Estimated by a model fitted to DFT

Calculations on Zn on the Y site paired with an O interstitial in bixbyite Y2O3 with surrogate HSE06 (remark: shallow levels aren't counted) yield a thermodynamic charge transition level (+2/+1) from the valence band of 0.54 eV.

With ML-HSE06, we obtain for Re_i with charge +3 in SnO2 (P42/mnm) (rutile) a migration barrier of 1.79 eV.

With ML-estimated hybrid DFT (HSE06), we obtain for an interstitial vanadium atom adjacent to an interstitial Be atom in zinc-blende gallium antimonide (F-43m) an E_bind (Be_i^{0} + vanadium_i^{+} → (Be_i-vanadium_i)^{+}, energy released on pairing) of 0.66 eV.

Calculations on a nearest-neighbor pair of substitutional zinc on the aluminum sublattice and substitutional molybdenum on the aluminum sublattice in wurtzite AlN with ML-predicted HSE06 yield a complex binding energy for total charge 0 of 0.63 eV.

With surrogate r2SCAN, we obtain for interstitial H diffusion in SrTiO3 (I4/mcm) (tetragonal, charge -1) a migration energy of 0.89 eV.

Calculations on a complex of a Be atom at an interstitial site and interstitial Co in hexagonal GaN with ML-estimated HSE06 yield a pair binding energy for a Fermi level at the valence band's top of -1.56 eV.

Calculations on a nearest-neighbor pair of a Sb_C substitution and B substituting for C in 3C-SiC with ML-predicted HSE06 yield a binding energy (positive if they attract) (between neutral defects) of 2.21 eV.

Calculations on N on O's site next to a vacancy of Si in α-quartz SiO2 with estimated HSE06 yield a binding energy for E_F pinned at mid-gap of 3.27 eV.